GaSb0.0625As0.9375/GaP heterojunction grown on GaAs(001); ML-HSE06 with spin–orbit coupling; predicted Eg(GaAs0.9375Sb0.0625) 1.15 eV
In0.3125Al0.6875P/In0.3125Al0.6875As on Al0.6875Ga0.3125P(001); ML-HSE06 with spin–orbit coupling; predicted Eg(In0.3125Al0.6875P) 1.95 eV
In0.1875Ga0.8125As0.5625P0.4375/Ga0.875In0.125As heterojunction grown on GaAs0.25P0.75(001); ML-HSE06 with spin–orbit coupling; predicted Eg(In0.1875Ga0.8125As0.5625P0.4375) 1.64 eV
Al0.9375In0.0625Sb/Al0.375Ga0.625As heterojunction grown on InP(110); ML-HSE06 with spin–orbit coupling; predicted Eg(In0.0625Al0.9375Sb) 0.75 eV
Ge0.75Si0.25/Ge0.5Si0.5 heterojunction grown on Si0.4375Ge0.5625(001); ML-HSE06 with spin–orbit coupling; predicted Eg(Si0.25Ge0.75) 0.88 eV
In0.25Al0.1875Ga0.5625As/Ga0.125Al0.875As heterojunction grown on GaAs(110); ML-HSE06 with spin–orbit coupling; predicted Eg(In0.25Al0.1875Ga0.5625As) 1.30 eV
In0.375Ga0.625As0.0625Sb0.9375/Mg0.9375Zn0.0625Se heterojunction grown on InP(001); ML-HSE06 with spin–orbit coupling; predicted Eg(In0.375Ga0.625As0.0625Sb0.9375) 0.359 eV
InAs0.5Sb0.5/Al0.6875Ga0.3125P0.1875Sb0.8125 on AlP(110); ML-HSE06 with spin–orbit coupling; predicted Eg(InAs0.5Sb0.5) 0.075 eV